Estimates, from a fitted model

# ML-estimated maximum zone-centre phonon frequency [cm-1]; ML-estimated atomic volume [Å³]
K2RbMgBrCl10 = 381, 29
SrCu3Ge4O12 = 767, 9.8
Fe2SeO6 = 873, 11.5
LiAlH2CS5 = 2356, 19.4
Pb0.92Ge0.08O2 (P42/mnm) = 693, 13.5
TiFeAl0.4Bi0.6CaO6 = 783, 11.4
TmCrS3 = 369, 18.5
MgSi3S9 = 613, 24
La3Se2SCl3 = 285, 26
F (elemental fluorine) = 1108, 15.2
Ni2Nb2O7 = 841, 10.9
Rb2ReH9 = 2013, 13.7
AgBiTa0.1P1.9Se6 = 448, 25
TiCoF6 = 663, 13.3
Cl6I2Te = 368, 32
LaBi3(BO3)4 = 1261, 12.8
CrGeS3 = 439, 19.5
CuSe2F = 327, 19.1
CsLi2Sb = 354, 30
MgH2SeO5 = 2611, 10.6
LaSeCl = 235, 26
Ho3Si2Sb3O16 = 916, 12.0
BaIr0.77Pt0.23O3 = 675, 14.0
Al2BaTe5Tl2 = 327, 33
PrV0.96P0.04O4 = 898, 14.6
CaPt0.26Ir0.74O3 = 687, 11.5
Zr4GaS8 = 398, 21
KZn2H3S2O10 = 2519, 10.9
Mn0.49Fe0.51Ga2O4 = 737, 11.0
Se2O5F2 (P-421c) = 1043, 15.2
Mg3Nb2PbO9 (P-3m1) = 823, 11.8
Ba2MgSO6 = 962, 13.4